# Learned estimates of DFT results for possibly hypothetical materials (not first-principles results)

Mg2Si3O8 [P63mc]
functional: ML-DD-r2SCANH
estimated band gap: 8.83 eV

CeS3O8 [R-3m]
functional: ML-HSE06
estimated band gap: 1.55 eV